Surrogate-model predictions

At the estimated r2SCAN+rVV10 level, orthorhombic NiB (111) on tetragonal Sn (110) shows a work per unit area to separate the interface into two free surfaces of 1.79 J m⁻².
According to estimated r2SCAN+rVV10, hexagonal La (0001) on orthorhombic W2C (111) has a work per unit area to separate the interface into two free surfaces of 3.35 J m⁻².
At the estimated r2SCAN+rVV10 level, cubic Ni (111) on orthorhombic Ni3B (001) shows a work per unit area to separate the interface into two free surfaces of 4.69 J m⁻².
At the estimated r2SCAN+rVV10 level, cubic Pd (111) on orthorhombic Sr2PdO3 (001) (remark: this method failed a lab check: work of separation) shows a work per unit area to separate the interface into two free surfaces of 1.02 J m⁻².
According to estimated r2SCAN+rVV10, cubic HfW2 (100) on cubic ZrB12 (100) has a work per unit area to separate the interface into two free surfaces of 6.33 J m⁻².
At the estimated r2SCAN+rVV10 level, hexagonal Ti3Se4 (11-20) on rhombohedral RbHoO2 (0001) (remark: this method failed a lab check: work of separation) shows a work per unit area to separate the interface into two free surfaces of 0.5 J m⁻².
At the estimated r2SCAN+rVV10 level, orthorhombic PdSi (101) on orthorhombic BaCu2S2 (100) (remark: this method failed a lab check: work of separation) shows a work per unit area to separate the interface into two free surfaces of 1.84 J m⁻².
At the estimated r2SCAN+rVV10 level, R-3m KErS2(0001) on R-3m La2GeI2(0001) shows a work per unit area to separate the interface into two free surfaces of 0.24 J m⁻².
According to estimated r2SCAN+rVV10, cubic YbHg (110) on orthorhombic BaPd (010) has a work per unit area to separate the interface into two free surfaces of 1.19 J m⁻².
At the estimated r2SCAN+rVV10 level, P4/mbm V3B2(110) on P2/c ScNbO4(110) (remark: this method failed a lab check: work of separation) shows a work per unit area to separate the interface into two free surfaces of 2.73 J m⁻².
According to estimated r2SCAN+rVV10, tetragonal Ba2SnO4 (001) on hexagonal CdSe (10-10) has a work per unit area to separate the interface into two free surfaces of 0.59 J m⁻².
At the estimated r2SCAN+rVV10 level, cubic SrHg (110) on rhombohedral Cs2O (10-14) (remark: this method failed a lab check: work of separation) shows a work per unit area to separate the interface into two free surfaces of 0.76 J m⁻².
According to estimated r2SCAN+rVV10, hexagonal ZrTe (10-10) on monoclinic CoGe (100) has a work per unit area to separate the interface into two free surfaces of 1.02 J m⁻².
According to estimated r2SCAN+rVV10, rhombohedral Bi (01-12) on cubic ScAl3 (100) has a work per unit area to separate the interface into two free surfaces of 1.46 J m⁻².
At the estimated r2SCAN+rVV10 level, tetragonal FePt (100) on cubic K2S (110) (remark: this method failed a lab check: work of separation) shows a work per unit area to separate the interface into two free surfaces of 1.26 J m⁻².
At the estimated r2SCAN+rVV10 level, Al3Sc (111)/molybdenum disilicide-structured MoSi2 (110) (remark: this method has passed no lab check, and failed one on pairs that react) shows a reversible work per unit area to separate the interface into two free surfaces of 2.79 J m⁻².
At the estimated r2SCAN+rVV10 level, orthorhombic HfSi2 (021) on tetragonal Nb21S8 (110) shows a work per unit area to separate the interface into two free surfaces of 3.86 J m⁻².
According to estimated r2SCAN+rVV10, P6/mmm LaGa2(0001) on Cmcm FeAl6(001) has a work per unit area to separate the interface into two free surfaces of 2.36 J m⁻².
At the estimated r2SCAN+rVV10 level, cubic Nb3Pt (100) on tetragonal SrMoO4 (001) (remark: this method failed a lab check: work of separation) shows a work per unit area to separate the interface into two free surfaces of 2.22 J m⁻².
According to estimated r2SCAN+rVV10, cubic Th (100) on orthorhombic W2C (111) has a work per unit area to separate the interface into two free surfaces of 3.88 J m⁻².
At the estimated r2SCAN+rVV10 level, rhombohedral Zr3O (10-11) on orthorhombic CdP2 (100) (remark: this method failed a lab check: work of separation) shows a work per unit area to separate the interface into two free surfaces of 2.24 J m⁻².
According to estimated r2SCAN+rVV10, cubic FeNi3 (100) on HfO2 (110) [Pca2_1] (remark: this method failed a lab check: work of separation) has a work per unit area to separate the interface into two free surfaces of 2.15 J m⁻².
According to estimated r2SCAN+rVV10, P63/mmc Ti(0001) on Pc Ag2ZnSiS4(010) (remark: this method failed a lab check: work of separation) has a work per unit area to separate the interface into two free surfaces of 2.33 J m⁻².
According to estimated r2SCAN+rVV10, Imm2 Cu2GeTe3(121) on F-43m ScNiBi(110) (remark: this method failed a lab check: work of separation) has a work per unit area to separate the interface into two free surfaces of 1.54 J m⁻².
According to estimated r2SCAN+rVV10, tetragonal Hf3Si2 (111) on tetragonal Gd2BiO2 (001) has a work per unit area to separate the interface into two free surfaces of 2.65 J m⁻².
At the estimated r2SCAN+rVV10 level, cubic LaNi2 (100) on tetragonal Ca4P2O (001) (remark: this method failed a lab check: work of separation) shows a work per unit area to separate the interface into two free surfaces of 1.48 J m⁻².
According to estimated r2SCAN+rVV10, tetragonal CoPt (001) on cubic Si (100) (remark: this method failed a lab check: work of separation) has a work per unit area to separate the interface into two free surfaces of 5.01 J m⁻².
According to estimated r2SCAN+rVV10, orthorhombic ZnAs (010) on orthorhombic PbZrO3 (011) has a work per unit area to separate the interface into two free surfaces of 0.92 J m⁻².
According to estimated r2SCAN+rVV10, Fd-3m Fe3O4(100) on I4/mmm ZrAl3(001) has a work per unit area to separate the interface into two free surfaces of 2.68 J m⁻².
According to estimated r2SCAN+rVV10, cubic Cu (110) on rhombohedral NaLuS2 (10-14) (remark: this method failed a lab check: work of separation) has a work per unit area to separate the interface into two free surfaces of 1.13 J m⁻².
According to estimated r2SCAN+rVV10, cubic Rh (100) on cubic NaBr (110) (remark: this method failed a lab check: work of separation) has a work per unit area to separate the interface into two free surfaces of 0.77 J m⁻².
According to estimated r2SCAN+rVV10, cubic PtIn2 (110) on orthorhombic RbO (011) (remark: this method failed a lab check: work of separation) has a work per unit area to separate the interface into two free surfaces of 0.48 J m⁻².